Predictions of a model fitted to DFT for known or invented materials (not first-principles results).

Task: estimate the ML-r2SCAN with HSE06's shift result for non-crystalline Zn0.68W0.23Ge0.09O1.55 (remark: a learned potential made the glass; this method failed a lab check).
Answer: predicted Tauc bandgap Eg 3.83 eV

Q: What does ML-r2SCAN with HSE06's shift give for hafnium tin zinc indium oxide glass (Sn/(Hf+Sn+Zn+In) = 0.36, Zn/(Hf+Sn+Zn+In) = 0.2, In/(Hf+Sn+Zn+In) = 0.04) (remark: a learned potential made the glass; this method failed a lab check)?
A: The predicted Tauc bandgap Eg is 3.50 eV.